At the ML-r2SCAN+rVV10 level, HgY₂I₆ in Cmmm (at 300 K) shows an isotopically pure lattice thermal conductivity of 0.50 W/(m K).

According to ML-r2SCAN+rVV10, Rb2TlAlSb2 in P-1 (temperature: 300) has a mean lattice thermal conductivity with one isotope of each element at 300 K by the Boltzmann equation in r2SCAN of 0.49 W/(m K).

According to ML-r2SCAN, Al₂RuTi in F4̄3m (temperature: 300) has a mean lattice thermal conductivity with one isotope of each element at 300 K by the Boltzmann equation in r2SCAN of 10.2 W/(m K).

According to ML-r2SCAN+rVV10, BeCd₂HgTe₄ in Pmn2₁ (at 300 K) has an isotopically pure lattice thermal conductivity of 1.48 W/(m K).